AuSi2Al in Fm-3m; ML-hybrid DFT (HSE06); estimated band-gap energy: 0.00 eV
monoclinic K2MgThSe4 in P2/m, No. 10; ML-hybrid DFT (HSE06); estimated band-gap energy: 2.75 eV
orthorhombic Sr2GeSe2S2 in Ama2, No. 40; ML-hybrid DFT (HSE06); estimated band-gap energy: 3.12 eV
C4H5AgN4O3 in P21; ML-hybrid DFT (HSE06); estimated band-gap energy: 3.93 eV
triclinic NH3OF4 in P1, No. 1; ML-hybrid DFT (HSE06); estimated band-gap energy: 5.31 eV
cubic CuNi2Se4 in Fd-3m, No. 227; ML-hybrid DFT (HSE06); estimated band-gap energy: 0.00 eV
NaTaO2 in P-6m2; ML-DD-r²SCANH; estimated band-gap energy: 2.26 eV
orthorhombic BiCu3O6 in Imma, No. 74; ML-hybrid DFT (HSE06); estimated band-gap energy: 1.39 eV